Machine-learning estimates, not calculations

With ML-predicted r2SCAN, we obtain for Sb atom at an interstitial site carrying total charge +1 in CdTe (F-43m) (zinc-blende) a migration energy of 0.67 eV. With ML-HSE06, we obtain for Si on O moving with a neighbouring V_O carrying total charge 0 in rhombohedral LiTaO3 a hopping barrier for long-range diffusion of 2.78 eV. With ML-r2SCAN, we obtain for substitutional O on the Te sublattice diffusing with a Te vacancy in the 0 charge state in zinc-blende ZnTe a migration barrier of 2.08 eV. Calculations on the +1 state of Pt interstitial in ZnSe (F-43m) (zinc-blende) with estimated r2SCAN yield a hopping barrier for long-range diffusion of 0.46 eV. With ML-predicted r2SCAN, we obtain for Mn migration by the vacancy mechanism in BAs (F-43m) (zinc-blende, on B's site, paired with a vacancy of B, charge 0) a migration barrier of 3.63 eV. Calculations on Pd atom at an interstitial site, q = +3 in rutile SnO2 with surrogate HSE06 yield a hopping barrier for long-range diffusion of 0.9 eV. With ML-estimated r2SCAN, we obtain for Ta migration by the vacancy mechanism in GaAs (F-43m) (zinc-blende, on Ga's site, paired with a vacancy of Ga, charge -1) a hopping barrier for long-range diffusion of 2.11 eV. With ML-estimated r2SCAN, we obtain for Co_int^0 in zinc-blende AlAs a migration enthalpy of 0.42 eV. Calculations on the interstitial Sn atom carrying total charge 0 in zinc-blende ZnS with ML-estimated r2SCAN yield a long-range migration barrier of 0.77 eV. With ML-predicted HSE06, we obtain for interstitial S in the +2 charge state in SiO2 (α-quartz) a migration barrier of 0.96 eV. With ML-estimated r2SCAN, we obtain for vacancy-assisted Cd on Nb sites (with V_Nb) in Nb (Im-3m) (bcc) a migration barrier of 1.05 eV. With ML-r2SCAN, we obtain for Mo interstitial with charge +2 in zinc-blende InP a migration barrier of 1.22 eV.